Machine-learning estimates, not calculations

Formula  Method  Remark  Work of separation W_sep [J m⁻²]
La₂Sn₂O₇ (100)/RbF (100) interface  surrogate r2SCAN+rVV10  -  0.4
Ag(001) on CaMoO4(001) (scheelite structure)  surrogate r2SCAN+rVV10  this method failed a lab check: a work of adhesion's change between two substrates  0.5
I4/mcm Ta2Si(101) on P63/mmc Pt2Si3(10-10)  surrogate r2SCAN+rVV10  -  3.3
Pnma TiSi(210) on Fd-3m C(100)  surrogate r2SCAN+rVV10  this method failed a lab check: work of separation  3
NbIr₃ (110)/BaB₂Se₆ (001) interface  surrogate r2SCAN+rVV10  this method failed a lab check: work of separation  2.1
AgCuS (010)/CdF₂ (110) interface  surrogate r2SCAN+rVV10  -  0.6
PdCu₃ (110)/YTaO₄ (001) interface  surrogate r2SCAN+rVV10  this method failed a lab check: work of separation  1.2
Fd-3m C(100) on Fd-3m MgAl2O4(100)  surrogate r2SCAN+rVV10  -  2.4
Ag(111) on Al2SiO5(101) (andalusite structure)  surrogate r2SCAN+rVV10  this method failed a lab check: a work of adhesion's change between two substrates  0.6
YSi (111)/HfH₂ (101) interface  surrogate r2SCAN+rVV10  -  1.9
Sr (0001)/CaMg₂Sb₂ (0001) interface  surrogate r2SCAN+rVV10  this method failed a lab check: work of separation  0.9
body-centered cubic W (111)/ZrPtGe (001) interface  surrogate r2SCAN+rVV10  -  4.2
I4/mcm Zr2Ni(110) on P-421m BaTe3(100)  surrogate r2SCAN+rVV10  this method failed a lab check: work of separation  3
NiB (111)/LiC (011) interface  surrogate r2SCAN+rVV10  this method failed a lab check: work of separation  1
Cmcm Fe3Al2Si4(010) on I-42d AgInS2(101)  surrogate r2SCAN+rVV10  this method failed a lab check: work of separation  1.9
tetragonal GeO₂ (110)/La₂SiO₅ (100) interface  surrogate r2SCAN+rVV10  -  1.4
Cd (0001)/Hf₃Si₂ (111) interface  surrogate r2SCAN+rVV10  -  2.1
HoRh (111)/GaGeTe (0001) interface  surrogate r2SCAN+rVV10  this method failed a lab check: work of separation  1.4
Al (111) deposited on Ni₂Si (210)  surrogate r2SCAN+rVV10  this method has passed no lab check, and failed one on pairs that react  3
La₂Zr₂O₇ (110)/BaSrTi₂O₆ (100) [perovskite (110)] interface  surrogate r2SCAN+rVV10  -  1
Co₂FeAl (100)/SnSe₂ (0001) interface  surrogate r2SCAN+rVV10  this method failed a lab check: work of separation  2.8
Ni₂Ge (100)/YRh₂ (100) interface  surrogate r2SCAN+rVV10  -  3.2
HfW₂ (110)/FeNi (001) interface  surrogate r2SCAN+rVV10  -  5.1
Pm-3m RuAl(110) on I4/mcm Ba3SiO5(112)  surrogate r2SCAN+rVV10  this method failed a lab check: work of separation  0.5
Ge (100)/CoAsS (100) interface  surrogate r2SCAN+rVV10  -  1.7
Ru₂Si (010)/LuVO₄ (110) interface  surrogate r2SCAN+rVV10  this method failed a lab check: work of separation  1.1
Cmc21 Al4CO4(010) on C2/c SrAl4O7(100)  surrogate r2SCAN+rVV10  -  1
Al (111) deposited on NiSi (210)  surrogate r2SCAN+rVV10  this method has passed no lab check, and failed one on pairs that react  2.5
Pm-3n Mo3Ga(110) on F-43m GaAs(110)  surrogate r2SCAN+rVV10  this method failed a lab check: work of separation  2.7
P63/mmc Lu(10-11) on Fm-3m Li3Sb(111)  surrogate r2SCAN+rVV10  this method failed a lab check: work of separation  1.3
TiSi₂ (010) (Cmcm)/Ge₂ON₂ (110) interface  surrogate r2SCAN+rVV10  this method failed a lab check: work of separation  2.3
Hf (0001)/K₂Te (111) interface  surrogate r2SCAN+rVV10  this method failed a lab check: work of separation  0.7